Estimates for ideal, clean interfaces

* Al (111) deposited on corundum-structured In2O3 (01−12): estimated r2SCAN+rVV10 (remark: this method failed a lab check: a work of adhesion's change between two substrates) ideal work of separation (W_sep) 2.09 J m-2
* Fe (110) deposited on CaCrO4 (110): estimated r2SCAN+rVV10 (remark: this method failed a lab check: work of separation) separation work 1.67 J m-2
* Fm-3m Cu(111) on P63/mmc Hf(0001): estimated r2SCAN+rVV10 separation work 4.07 J m-2
* Fm-3m LaSb(100) on Pm-3m TmMg(100): estimated r2SCAN+rVV10 separation work 1.59 J m-2
* Tc (10-11) deposited on SnO2 (100): estimated r2SCAN+rVV10 (remark: this method failed a lab check: work of separation) separation work 3.06 J m-2
* Ag (111) deposited on Os (0001): estimated r2SCAN+rVV10 separation work 3.25 J m-2
* P4/mmm CoPt(001) on P63/mmc Ru(10-11): estimated r2SCAN+rVV10 separation work 4.89 J m-2
* Cmcm ScSi(111) on P6/mmm TiB2(0001): estimated r2SCAN+rVV10 separation work 3.91 J m-2
* Pm-3m Pd3Sn(111) on Im-3m Fe(100): estimated r2SCAN+rVV10 separation work 3.2 J m-2
* WC (10-10) deposited on Sr2NI (0001): estimated r2SCAN+rVV10 (remark: this method failed a lab check: work of separation) separation work 0.3 J m-2
* Ti5Si4 (001) deposited on NaF (100): estimated r2SCAN+rVV10 (remark: this method failed a lab check: work of separation) separation work 0.82 J m-2
* Ta2B (001) deposited on BaSnO3 (110): estimated r2SCAN+rVV10 (remark: this method failed a lab check: work of separation) separation work 3.67 J m-2
* PdCu3 (100) deposited on Bi2Te3 (0001): estimated r2SCAN+rVV10 (remark: this method failed a lab check: work of separation) separation work 1.29 J m-2
* P63/mmc AuSn(10-11) on P-3m1 SrMg2N2(0001): estimated r2SCAN+rVV10 (remark: this method failed a lab check: work of separation) separation work 1.22 J m-2
* NbB2 (11-20) deposited on Ta3N5 (110): estimated r2SCAN+rVV10 (remark: this method failed a lab check: work of separation) separation work 2.64 J m-2
* Mo (111) deposited on NaCl (100): estimated r2SCAN+rVV10 (remark: this method failed a lab check: work of separation) separation work 0.74 J m-2
* GaSb (111)B deposited on ZnTe (111)A: estimated r2SCAN+rVV10 separation work 1.64 J m-2
* VIr3 (111) deposited on Lu2Si2O7 (110): estimated r2SCAN+rVV10 (remark: this method failed a lab check: work of separation) separation work 1.32 J m-2
* Ti3AlN (110) deposited on AgAlS2 (101): estimated r2SCAN+rVV10 (remark: this method failed a lab check: work of separation) separation work 2.91 J m-2
* Sr3Sn2O7 (100) deposited on NaHoS2 (10-14): estimated r2SCAN+rVV10 separation work 1.21 J m-2
* Co2FeAl (110) deposited on Ba2MgWO6 (111): estimated r2SCAN+rVV10 (remark: this method failed a lab check: work of separation) separation work 0.77 J m-2
* Hf5Al3N (10-11) deposited on Ir (111): estimated r2SCAN+rVV10 separation work 4.8 J m-2
* TaSb2 (10-1) deposited on AgScO2 (0001): estimated r2SCAN+rVV10 (remark: this method failed a lab check: work of separation) separation work 1.43 J m-2
* La10Si8O3 (10-10) deposited on CuBSe2 (110): estimated r2SCAN+rVV10 (remark: this method failed a lab check: work of separation) separation work 1.12 J m-2